Calculated results with some random noise added

Formula, Symmetry, System, Theory, Remark, Result
hafnon (hafnium(IV) silicate), -, titanium-for-hafnium substitution next to a phosphorus-for-silicon substitution, approximate hybrid DFT (HSE06), -, binding energy of the complex (positive means attraction) for (P_Si-Ti_Hf)⁻ formed from P_Si⁺ + Ti_Hf²⁻ 1.11 eV
α-aluminum(III) oxide, -, zirconium-for-aluminum substitution next to a silicon-for-aluminum substitution, approximate hybrid DFT (HSE06), some electrons of Si_Al–Zr_Al(-3) may be the host's own; some electrons of Si_Al(-2) may be the host's own, binding energy of the complex (positive means attraction) for (Si_Al-Zr_Al)³⁻ formed from Si_Al²⁻ + Zr_Al⁻ 1.35 eV
zincblende carborundum, -, interstitial hydrogen next to a vacant carbon site, approximate hybrid DFT (HSE06), the atom fills the vacancy, binding energy of the complex (positive means attraction) for (Va_C-Hᵢ)³⁺ formed from Va_C²⁺ + Hᵢ⁺ 0.83 eV
β-gallium sesquioxide, -, sulfur-for-oxygen substitution next to an aluminum-for-gallium substitution, approximate hybrid DFT (HSE06), -, binding energy of the complex (positive means attraction) for neutral defects 0.02 eV
wurtzite AlN, P63mc, B on Al's site next to Y on Al's site, approximate hybrid DFT (HSE06), -, binding energy of the complex (positive means attraction) for (B_Al-Y_Al)⁺ formed from B_Al⁺ + Y_Al⁰ 0.77 eV
hexagonal lanthanum sesquioxide, P3̄m1, vacant oxygen site next to a germanium-for-lanthanum substitution, approximate hybrid DFT (HSE06), -, binding energy of the complex (positive means attraction) for (Ge_La-Va_O)⁺ formed from Ge_La⁻ + Va_O²⁺ 1.03 eV
baddeleyite-type hafnium(IV) oxide, -, scandium-for-hafnium substitution next to an indium-for-hafnium substitution, approximate hybrid DFT (HSE06), -, binding energy of the complex (positive means attraction) for neutral defects -0.15 eV
β-trisilicon tetranitride, P6₃/m, phosphorus-for-silicon substitution next to an oxygen-for-nitrogen substitution, approximate hybrid DFT (HSE06), the host may rearrange around O_N(0), binding energy of the complex (positive means attraction) for neutral defects 4.05 eV
zincblende gallium monoarsenide, F4̄3m, vacant arsenic site next to a carbon-for-arsenic substitution, approximate hybrid DFT (HSE06), v_As can rearrange into a lower defect, binding energy of the complex (positive means attraction) for neutral defects 1.41 eV
monoclinic zirconium(IV) oxide, -, hafnium-for-zirconium substitution next to a fluorine-for-oxygen substitution, approximate hybrid DFT (HSE06), -, binding energy of the complex (positive means attraction) for Fermi energy at the conduction band edge -0.24 eV
diamond cubic elemental silicon, Fd3̄m, substitutional antimony impurity next to a substitutional platinum impurity, approximate hybrid DFT (HSE06), -, binding energy of the complex (positive means attraction) for Fermi energy at the conduction band edge 0.74 eV
hafnium zirconate, Pc, "yttrium-for-hafnium substitution next to an aluminum-for-zirconium substitution, atomically ordered alloy", approximate hybrid DFT (HSE06), -, binding energy of the complex (positive means attraction) for (Al_Zr-Y_Hf)²⁻ formed from Al_Zr⁻ + Y_Hf⁻ -0.39 eV